# A fitted model's guesses for real and hypothetical materials

formula & space group & method & bulk modulus [GPa] \\
\hline
La2Cr3O12 & Fddd, #70 & ML-r²SCAN & 60 \\
NiCr2O7 & P63/m, #176 & ML-r2SCAN+U & 30.1 \\